orthorhombic Nb3N5 [Cmcm, no. 63], (130) surface by ML-DFT (r2SCAN) -> ionization potential 5.44 eV
monoclinic Cs2H2Po [C2/c, no. 15], (110) surface by ML-r2SCAN+rVV10 -> ionization potential 3.72 eV
trigonal SrAg3GaSe4 [P3, no. 143], (20-21) surface by ML-r2SCAN+rVV10 -> ionization potential 5.24 eV
trigonal Pb2CaF6 [P-31m, no. 162], (10-11) surface by ML-r2SCAN+U -> ionization potential 7.17 eV
tetragonal ordered Mg0.5Hg0.5S [I-42d, no. 122], (110) surface by ML-DFT (r2SCAN) -> ionization potential 6.39 eV
Y3In7Hg3Se15 [Pa-3], (110) surface by ML-r2SCAN+rVV10 -> ionization potential 5.45 eV
tetragonal Y3TiTe6 [I4_1/amd, no. 141], (001) surface by ML-DFT (r2SCAN) -> ionization potential 4.77 eV
triclinic C26H32N10NiS2 [P-1, no. 2], (001) surface by ML-r2SCAN+rVV10 -> ionization potential 4.56 eV
orthorhombic Ti7Ge3O20 [Cmmm, no. 65], (010) surface by ML-DFT (r2SCAN) -> ionization potential 7.73 eV
MnFeH5 [Pnma], (201) surface by ML-r2SCAN+U -> ionization potential 4.87 eV
orthorhombic Ca3(BO3)2 [Pnnm, no. 58], (101) surface by ML-DFT (r2SCAN) -> ionization potential 5.12 eV
monoclinic GeSe2 [P2_1/c, no. 14], (111) surface by ML-r2SCAN+rVV10 -> ionization potential 5.92 eV
monoclinic Cs14Nd7Sc7Sb2Se31 [P2/c, no. 13], (121) surface by ML-r2SCAN+rVV10 (remark: 4f levels left out) -> ionization potential 4.09 eV
tetragonal LiIn3P2S2 [P-4m2, no. 115], (001) surface by ML-DFT (r2SCAN) -> ionization potential 5.03 eV
tetragonal CaHfN2 [P4/nmm, no. 129], (103) surface by ML-DFT (r2SCAN) -> ionization potential 3.38 eV
tetragonal Ca4C2HBr [I-4, no. 82], (100) surface by ML-DFT (r2SCAN) -> ionization potential 3.19 eV
monoclinic ordered Hf0.5Ti0.5Se2 [P2/c, no. 13], (111) surface by ML-DFT (r2SCAN) -> ionization potential 5.81 eV
tetragonal RbCuTe [P4/nmm, no. 129], (001) surface by ML-DFT (r2SCAN) -> ionization potential 1.52 eV
orthorhombic Fe2HgO4 [Fmm2, no. 42], (110) surface by ML-DFT (r2SCAN) -> ionization potential 6.00 eV
monoclinic LiGaCl4 [P2_1/c, no. 14], (10-2) surface by ML-DFT (r2SCAN) -> ionization potential 8.29 eV
Pt2KS3 [C2/m], (001) surface by ML-DFT (r2SCAN) -> ionization potential 3.40 eV
rhombohedral HgAlSbS [R3m, no. 160], (11-20) surface by ML-DFT (r2SCAN) -> ionization potential 5.23 eV
TlTmS2 [R-3m], (10-110) surface by ML-r2SCAN+rVV10 (remark: 4f levels left out) -> ionization potential 5.02 eV
Re3HSe4 [C2/m], (001) surface by ML-r2SCAN+rVV10 -> ionization potential 5.55 eV